Estimates for ideal, clean interfaces

1. Pm-3m ScAl3(100) on Pnma IrSi(101): ML-r2SCAN+rVV10 work of separation 3.11 J/m²
2. CuZn(110) deposited on rock salt-structured TiN(110): ML-r2SCAN+rVV10 (remark: this method has passed no lab check, and failed one on pairs that react) work of separation 2.82 J/m²
3. bcc Nb(100)/monoclinic As2Te3(100) junction: ML-r2SCAN+rVV10 (remark: this method failed a lab check: work of separation) work of separation 3.59 J/m²
4. zinc-blende ZnTe(111)A/hexagonal BN(0001) junction: ML-r2SCAN+rVV10 work of separation 0.27 J/m²
5. Fm-3m Mg2Sn(110) on R-3m Sr2NBr(10-14): ML-r2SCAN+rVV10 work of separation 0.71 J/m²
6. R3m NiS(11-20) on Pm-3m BaSnO3(100): ML-r2SCAN+rVV10 (remark: this method failed a lab check: work of separation) work of separation 0.86 J/m²
7. P63/mmc Nb2GaC(0001) on R-3c GaF3(0001): ML-r2SCAN+rVV10 (remark: this method failed a lab check: work of separation) work of separation 2.74 J/m²
8. Au(001) deposited on Al2O3(100) (β-gallia type): ML-r2SCAN+rVV10 (remark: this method failed a lab check: a work of adhesion's change between two substrates) work of separation 0.54 J/m²
9. Cu3Au(111) deposited on anti-rutile-structured Ti2N(101): ML-r2SCAN+rVV10 (remark: this method has passed no lab check, and failed one on pairs that react) work of separation 2.91 J/m²
10. rhombohedral RbHoSe2(10-14)/cubic Li2Te(111) junction: ML-r2SCAN+rVV10 work of separation 0.51 J/m²
11. F-43m ScAuSn(110) on P213 FeSi(100): ML-r2SCAN+rVV10 work of separation 2.84 J/m²
12. cubic Fe(110)/cubic VH2(110) junction: ML-r2SCAN+rVV10 work of separation 4.02 J/m²